# Surrogate-model predictions for possibly hypothetical materials

We ran ML-r2SCAN+rVV10 on a learned potential's paths on v$_{\mathrm{Sr}}$ migration in Sr$_3$GeO (Pnma) (ion charge: 2, path: the easiest) and found that its migration barrier is 0.54 eV. We ran ML-r2SCAN on Lu$_4$SbAs$_3$O$_{16}$ (R32) (at T = 300 K) and found that its isotopically pure lattice thermal conductivity is 4.3 W/(m K). When Li$_3$(O$_2$)F(0001) surface (P6$_3$/mmc) is calculated with ML-PBEsol, the surface energy is 0.52 J/m². We ran ML-r2SCAN on ordered Al$_2$SiSe$_{0.875}$S$_{0.125}$ (I$\bar{4}$) (remark: without LO-TO splitting) and found that its highest zone-center phonon frequency is 477 cm⁻¹. We ran ML-r2SCAN on amorphous Si51Ti49 oxide (remark: a learned potential made the glass) and found that its formation energy is -2.94 eV/atom. When GaYB$_2$O$_6$ (P2$_1$/c) is calculated with ML-r2SCAN, the formation energy is -2.86 eV per atom. We ran ML-r2SCAN+rVV10 on Sr2Ca3MgSn2N2 (Pmma) and found that its bulk modulus is 52 GPa. We ran ML-r2SCAN on a (001)-oriented surface of vanadium disilicide (VSi$_2$) (Fddd) and found that its work function is 4.07 eV. When a substitutional nitrogen impurity at the oxygen site (N$_{\mathrm{O}}$) in ordered Hf$_{0.25}$Zr$_{0.75}$SnO$_3$ (Pc) is calculated with an ML model of the study of a defect (r2SCAN+rVV10, against HSE06's band edges) (remark: further charges may be stable), the defect's formation energy in mid-gap, under the growth that favours it is 1.60 eV. When a film of Na(110) on CdF$_2$(111) (fluorite structure) is calculated with ML-r2SCAN+rVV10 with HSE06 band edges, the electron barrier is -0.21 eV. When CsSb$_5$S$_8$ (Cm) is calculated with ML-r2SCAN and r2SCAN+rVV10, the static dielectric constant is 41.2. We ran ML-r2SCAN+rVV10 on Y2AuScTe5 (Cmc21) and found that its mean electron effective mass is 0.53 electron masses. We ran ML-r2SCANh on Sr$_2$CaTi$_3$O$_9$ (Fmm2) and found that its electronic permittivity is 5.00. We ran ML-r2SCAN+rVV10 on cadmium phosphorus triselenide (Cd$_2$P$_2$Se$_6$) (R$\bar{3}$) (at T = 300 K) and found that its isotopically pure lattice thermal conductivity is 1.42 W/(m K). When the SrZr$_{0.75}$Hf$_{0.25}$O$_3$/Ba$_{0.5}$Pb$_{0.5}$ZrO$_3$ heterojunction (substrate: KTaO$_3$(001)) is calculated with an ML model of a dielectric-dependent hybrid with spin–orbit coupling (remark: this method failed a lab check), the hole barrier from the first layer into the second is -1.13 eV. We ran ML-r2SCAN on LiMgF$_3$ (C2/c) and found that its electronic permittivity is 1.92. When Hf$_3$WO$_9$(100) surface (Cm) is calculated with ML-r2SCAN, the surface energy is 0.97 J/m². When brownmillerite (tetracalcium aluminoferrite) is calculated with ML-r2SCAN+U, the bulk modulus is 140 GPa. When the crystalline Ir$_3$Al–a-Al$_2$O$_3$ interface, with 4.5 interfacial O atoms per nm² is calculated with ML-r2SCAN (remark: a learned potential made the glass), the unrelaxed work of separation is 2.39 J/m². We ran ML-r2SCAN on amorphous 62In$_2$O$_3$–38Ga$_2$O$_3$ (mol%) (remark: a learned potential made the glass) and found that its static dielectric constant is 14.6. When Al vacancy in AgGaAl4S8 (P3m1) is calculated with ML-HSE06 (remark: further charges may be stable), the transition level above valence band (0/-1) is 0.31 eV. We ran ML-r2SCAN on Y$_3$CoSn$_3$(110) surface (Cmm2) and found that its surface energy is 1.03 J/m². We ran ML-r2SCAN with HSE06's shift on amorphous 57GeO$_2$–43PbO (mol%) (remark: a learned potential made the glass; this method failed a lab check) and found that its predicted Tauc gap is 3.84 eV. When interstitial H in CaMgB14 (Imma) is calculated with ML-HSE06 (remark: further charges may be stable), the transition level above valence band (+1/0) is 1.77 eV.